Estimated by a model fitted to DFT

Within estimated HSE06, a Mg<sub>Hf</sub>-Lu<sub>Hf</sub> pair in m-hafnium oxide is found to have a binding energy (Lu<sub>Hf</sub> (q = -1) + Mg<sub>Hf</sub> (q = 0) → (Lu<sub>Hf</sub>-Mg<sub>Hf</sub>) (q = -1), energy released on pairing) of 0.4 eV.